Predictions of a model fitted to DFT (not simulated directly).

Calculations on Ca$_2$NiGa (P$\bar{6}$, No. 174) with ML-r2SCAN+rVV10 yield a free-carrier plasma energy without interband screening of 3.9 eV. Calculations on Au$_2$Ni$_4$Al$_5$ (Fmmm, No. 69) with ML-r2SCAN meta-GGA yield a free-carrier plasma energy without interband screening of 5.0 eV. With ML-r2SCAN meta-GGA, we obtain for Hf$_3$Co$_2$Nb (Cmmm, No. 65) a free-carrier plasma energy without interband screening of 4.0 eV. With ML-r2SCAN meta-GGA, we obtain for Ru$_2$PdAl$_3$ (P4/mmm, No. 123) a free-carrier plasma energy without interband screening of 5.5 eV. With ML-r2SCAN meta-GGA, we obtain for Hf$_2$Al$_3$Rh$_2$ (C2/m, No. 12) a free-carrier plasma energy without interband screening of 4.0 eV. With ML-r2SCAN meta-GGA, we obtain for ScNi$_3$Sb$_2$ (C2/m, No. 12) a free-carrier plasma energy without interband screening of 2.8 eV. With ML-r2SCAN meta-GGA, we obtain for Sr$_2$Ac (I4/mmm, No. 139) a free-carrier plasma energy without interband screening of 2.1 eV. Calculations on Mg$_2$RhSi$_6$ (C2/m, No. 12) with ML-r2SCAN meta-GGA yield a free-carrier plasma energy without interband screening of 3.8 eV. With ML-r2SCAN meta-GGA, we obtain for Sr$_2$IrGe$_2$ (C2/m, No. 12) a free-carrier plasma energy without interband screening of 2.7 eV. Calculations on VMoPt6 (P4/mmm) with ML-r2SCAN meta-GGA yield a free-carrier plasma energy without interband screening of 3.8 eV. Calculations on Ba$_2$PdZn$_4$Al$_3$ (P$\bar{4}$m2, No. 115) with ML-r2SCAN meta-GGA yield a free-carrier plasma energy without interband screening of 4.1 eV. With ML-r2SCAN meta-GGA, we obtain for PaTaNb2Co2 (I4/mmm) a free-carrier plasma energy without interband screening of 4.0 eV. With ML-r2SCAN meta-GGA, we obtain for Sr$_2$Pd$_4$AgGe$_3$ (P$\bar{4}$m2, No. 115) a free-carrier plasma energy without interband screening of 4.7 eV. Calculations on La6Zr3Sb9Ir4Rh8 (P1) with ML-r2SCAN meta-GGA yield a free-carrier plasma energy without interband screening of 2.0 eV. With ML-r2SCAN meta-GGA, we obtain for V$_{12}$Zn$_3$NiPd$_{12}$Pt$_4$ (P4/mmm, No. 123) a free-carrier plasma energy without interband screening of 3.0 eV. With ML-r2SCAN meta-GGA, we obtain for Ag$_3$YO$_4$ (P$\bar{4}$3n, No. 218) a free-carrier plasma energy without interband screening of 2.3 eV. Calculations on YIr$_5$B$_2$ (Immm, No. 71) with ML-r2SCAN meta-GGA yield a free-carrier plasma energy without interband screening of 4.7 eV. Calculations on Al$_5$RhAu$_6$ (Immm, No. 71) with ML-r2SCAN meta-GGA yield a free-carrier plasma energy without interband screening of 6.0 eV. With ML-r2SCAN+rVV10, we obtain for UNbHg$_4$F$_{12}$ (Cmmm, No. 65) a free-carrier plasma energy without interband screening of 2.8 eV. Calculations on YHf$_2$Sc$_2$TiInIr (P$\bar{3}$m1, No. 164) with ML-r2SCAN meta-GGA yield a free-carrier plasma energy without interband screening of 2.1 eV. With ML-r2SCAN meta-GGA, we obtain for Cr$_4$Au$_5$Ga (C2/m, No. 12) a free-carrier plasma energy without interband screening of 3.6 eV. Calculations on Sr4Zn2Ga (R-3m) with ML-r2SCAN meta-GGA yield a free-carrier plasma energy without interband screening of 2.7 eV. With ML-r2SCAN meta-GGA, we obtain for CaNi$_3$Ge$_2$ (P6$_3$/mmc, No. 194) a free-carrier plasma energy without interband screening of 5.2 eV. Calculations on Ta2Nb2Cr3 (R-3m) with ML-r2SCAN meta-GGA yield a free-carrier plasma energy without interband screening of 5.0 eV.